Properties predicted by machine learning for real and hypothetical materials

[ML-r2SCAN with HSE06 band edges] NiSb on ZnO(0001) (remark: this method failed a lab check): electron barrier = -0.33 eV
[ML-r2SCAN with HSE06 band edges] Zr₅Si₃ contact to α-Ga₂O₃(0001) (remark: this method failed a lab check): electron barrier = 0.05 eV
[ML-r2SCAN with HSE06 band edges] AuZn contact to Si(111), with O segregated at the interface (remark: this method failed a lab check): electron barrier = 0.71 eV
[ML-r2SCAN with HSE06 band edges] RuZn3 on Si(001), with segregated P (remark: this method failed a lab check): electron barrier = 0.37 eV
[ML-r2SCAN with HSE06 band edges] Hf₃Si₂ contact to diamond(001) (remark: this method failed a lab check): electron barrier = 3.93 eV
[ML-r2SCAN with HSE06 band edges] MnSi contact to ZnO(0001) (remark: this method failed a lab check): electron barrier = -0.52 eV
[ML-r2SCAN with HSE06 band edges] Yb on GaN(000-1) (remark: this method failed a lab check): electron barrier = 0.55 eV
[ML-r2SCAN with HSE06 band edges] VGe2 on Si(111), with segregated Be (remark: this method failed a lab check): electron barrier = 0.55 eV
[ML-r2SCAN with HSE06 band edges] AuAl₂ contact to Si(111), with Sr segregated at the interface (remark: this method failed a lab check): electron barrier = 0.60 eV
[ML-r2SCAN with HSE06 band edges] Ta₂C contact to c-BN(001) (remark: this method failed a lab check): electron barrier = 2.81 eV
[ML-r2SCAN with HSE06 band edges] TaNi₂ contact to β-Ga₂O₃(010) (remark: this method failed a lab check): electron barrier = 0.39 eV
[ML-r2SCAN with HSE06 band edges] AuSn contact to Ga₂AsSb(001) (remark: this method failed a lab check): electron barrier = 0.20 eV